# Estimates from a network trained on simulations for real and hypothetical materials (not simulated directly)

| Compound | Space group | Functional | Result |
|---|---|---|---|
| monoclinic zinc copper fluoride ZnCuF4 | No. 15 | ML-r²SCAN+U | distance to the next conduction band of its spin 0.0 eV |
| monoclinic lithium vanadium oxide Li8V2O9 | No. 11 | ML-DFT (r2SCAN) | Poisson ratio 0.27 |